Values estimated by a neural network for possibly hypothetical materials (not simulated directly):

ML-r2SCAN+rVV10 with HSE06 band edges predicts that a Bi(01-12) contact to single-layer phosphorene (remark: this method failed a lab check) has a barrier height Φ_Bn of 0.48 eV. ML-DFT-r2SCAN gives Na7Mo5 (C2/m, #12) a predicted E_gap of 0.00 eV. ML-r2SCAN+rVV10 gives C8H6O2S6 (P21/c, #14) a ΔH_f of -0.05 eV/atom. ML-DFT-r2SCAN predicts that Cu8AgBi2 (Immm, #71) has a predicted E_gap of 0.00 eV. ML-DFT-r2SCAN predicts that CsHfIn4Ga4Sn (P3m1, #156) has a G of 17.6 GPa. ML-DFT-r2SCAN predicts that BaSr3Ga2Nb2O12 (P4/nmm, #129) has an average electron effective mass of 1.73 m_e. ML-HSE06 + SOC gives ZnO/In0.1875Al0.625Ga0.1875N on Cd0.125Zn0.875O(0001) (remark: this method failed a lab check) a ΔE_v (ZnO relative to In0.1875Al0.625Ga0.1875N) of 0.22 eV. ML-r2SCAN+U predicts that Ba3ZnNiO6 (R-3c, #167) (at 300 K) has a lattice thermal conductivity κ_pure of isotopically pure material of 3.6 W/mK. ML-DFT-r2SCAN gives Tb2Zr3Sc3Ir4 (R3m, #160) a G of 39.1 GPa. ML-r2SCAN+U predicts that RePuO6 (P4, #75) has a G of 45.0 GPa. ML-r2SCAN+D3 predicts that amorphous YGaGeSe (atomic ratio Y:Ga:Ge:Se = 21:21:8:50) (remark: a learned potential made the glass) has a formation energy E_f of -1.03 eV/atom. ML-DFT-r2SCAN predicts that ScGaSeO6 (P312, #149) has an average electron effective mass of 0.75 m_e. ML-DFT-PBEsol gives AgGe3Te4 (Pm, #6) a G of 18.7 GPa. ML-DFT-r2SCAN gives the interface between BaGa and Al2O3 (remark: a learned potential made the glass; this method failed a lab check) an eWF of 3.25 eV. ML-DFT-r2SCAN predicts that Nb6O (10-1) (C2/c, #15) has a workfunction of 3.71 eV. ML-DFT-HSE06 predicts that a (001) slab of TiO(NO3)2 (titanyl nitrate) (P21/m, #11) (from the bulk band edges) has an ionization energy of 9.62 eV. ML-DFT-r2SCAN predicts that TiCuAg2 (P4/nmm) has a predicted E_gap of 0.00 eV. ML-r2SCAN on a learned potential's paths predicts that beryllium vacancy diffusion in BeP2 (beryllium diphosphide) (P43212, #96) (ion charge: 2, path: the easiest) has an activation barrier for hopping of 2.06 eV. ML-DFT-r2SCAN gives amorphous Al43As12Se45 (remark: a learned potential made the glass) a static relative permittivity ε_r of 10.1. ML-r2SCAN+rVV10 gives Zr5Te6(10-10)/trigonal La2O3(0001) (remark: this method failed a lab check) a work of separation per unit area of 1.10 J/m^2. ML-DFT-r2SCAN gives Mg3PdAl3Si2 (P-62m, #189) an intraband plasma frequency of 4.40 eV. ML-r2SCAN+rVV10 with HSE06 band edges predicts that P63/mmc BaNiO3(11-20) on Fm-3m HgF2(100) has a ΔE_v (BaNiO3 relative to HgF2) of 0.82 eV. ML-r2SCAN+rVV10 with HSE06 band edges gives a Ru(11-20) contact to single-layer SnS (remark: this method failed a lab check) a barrier height Φ_Bn of 0.65 eV. ML-r2SCAN+rVV10 predicts that R-3c AlF3(01-12) on P42/mnm MgTa2O6(100) (remark: this method failed a lab check) has a work of separation per unit area of 1.65 J/m^2.